Machine-learning estimates, not calculations

A Fe_Ga-N_i pair in β-gallium sesquioxide was studied in surrogate HSE06 (remark: shallow levels aren't counted), where its (-2/-1) CTL below the CBM equals 0.02 eV.
An Ag_Mo-P_Mo pair in 2H-moly disulfide was studied in estimated HSE06, where its complex binding energy (positive means attraction) for Ag_Mo (q = 0) + P_Mo (q = 0) → (Ag_Mo-P_Mo) (q = 0) equals 0.66 eV.
Within estimated HSE06, a Cr_i-F_i pair in diamond cubic elemental silicon (Fd-3m) is found to have a complex binding energy (positive means attraction) for Fermi energy at the valence band edge of -0.07 eV.
Within ML-HSE06, a Sc_Si-Ti_C pair in 4H-carborundum is found to have a complex binding energy (positive means attraction) for Sc_Si (q = 0) + Ti_C (q = +2) → (Sc_Si-Ti_C) (q = +2) of 1.48 eV.
Fe migration by the vacancy mechanism in Ta (Im-3m) (bcc, on Ta's site, paired with a vacancy of Ta) was studied in surrogate r²SCAN, where its migration barrier equals 1.26 eV.
Within ML-HSE06, a Na_Hf-Ti_Hf pair in m-hafnium(IV) oxide (remark: shallow levels aren't counted) is found to have a (-3/-1) CTL above the VBM of 1.69 eV.
Cu_i diffusion in zincblende cadmium(II) telluride (F-43m) (neutral) was studied in estimated HSE06, where its migration barrier equals 0.27 eV.
Within estimated r²SCAN, Se migration by the vacancy mechanism in ZrO2 (P21/c) (monoclinic, on O's site, paired with a vacancy of O, charge -2) is found to have a migration barrier of 3.13 eV.
A C_Ga-Hf_Ga pair in wurtzite gallium mononitride (P6_3mc) was studied in ML-predicted HSE06 (remark: shallow levels aren't counted), where its (0/+1) CTL above the VBM equals 3.02 eV.
A Ta_Ge-Zn_Ge pair in α-quartz germanium(IV) oxide (P3_121) was studied in ML-estimated HSE06, where its complex binding energy (positive means attraction) for neutral pair from neutral constituents equals 4.37 eV.
La_i diffusion in zincblende zinc telluride (F-43m) (+3 charge state) was studied in ML-predicted HSE06, where its migration barrier equals 1.31 eV.
A Mg_Zn-Zn_Se pair in zincblende zinc monoselenide (F-43m) was studied in ML-HSE06 (remark: shallow levels aren't counted), where its (0/+2) CTL above the VBM equals 1.49 eV.
Ge on La's site next to Na on La's site in hexagonal La2O3 (P-3m1) was studied in ML-HSE06 (remark: shallow levels aren't counted), where its (-1/+1) CTL above the VBM equals 1.15 eV.
Within surrogate HSE06, Fe on Ga's site next to Si on Ga's site in zinc-blende GaAs (F-43m) is found to have a complex binding energy (positive means attraction) for Fe_Ga (q = 0) + Si_Ga (q = +1) → (Fe_Ga-Si_Ga) (q = +1) of 0.05 eV.
A Ta_Sc-H_i pair in cubic scandium sesquioxide was studied in ML-HSE06, where its complex binding energy (positive means attraction) for Ta_Sc (q = +2) + H_i (q = +1) → (Ta_Sc-H_i) (q = +3) equals -0.39 eV.
Within estimated HSE06, a Re_In-F_i pair in bixbyite diindium trioxide is found to have a complex binding energy (positive means attraction) for Fermi energy at the conduction band edge of 0.6 eV.